compound & theory & remark & barrier height Φ$_{Bn}$ [eV] \\
\hline
NbNi$_3$ in contact with InGaAs$_2$(001) & ML-r2SCAN with HSE06 band edges & this method failed a lab check & -0.01 \\
NiAs$_2$ in contact with InP(001) & ML-r2SCAN with HSE06 band edges & this method failed a lab check & 0.51 \\
NiSb in contact with Si(001), with Al segregation & ML-r2SCAN with HSE06 band edges & this method failed a lab check & 0.58 \\
W in contact with O-terminated diamond(001) & ML-r2SCAN with HSE06 band edges & this method failed a lab check & 3.30 \\
Nb$_4$N$_5$ in contact with 3C-SiC(110) & ML-r2SCAN with HSE06 band edges & this method failed a lab check & 0.48 \\
ZrOs$_2$ in contact with c-BN(110) & ML-r2SCAN with HSE06 band edges & this method failed a lab check & 2.93 \\
Au$_5$Sn in contact with β-Ga$_2$O$_3$($\bar{2}$01) & ML-r2SCAN with HSE06 band edges & this method failed a lab check & 0.76 \\
FeB$_4$ in contact with ZnO(000$\bar{1}$) & ML-r2SCAN with HSE06 band edges & this method failed a lab check & -0.27 \\
TaSi$_2$ in contact with c-BN(110) & ML-r2SCAN with HSE06 band edges & this method failed a lab check & 2.86 \\
ErAu$_2$ in contact with H-terminated diamond(001) & ML-r2SCAN with HSE06 band edges & this method failed a lab check; 4f levels left out & 4.43 \\
CuS2 on ZnTe(110) & ML-r2SCAN with HSE06 band edges & this method failed a lab check & 1.43 \\
ZrRu$_2$ in contact with Si(001), with Be segregation & ML-r2SCAN with HSE06 band edges & this method failed a lab check & 0.45 \\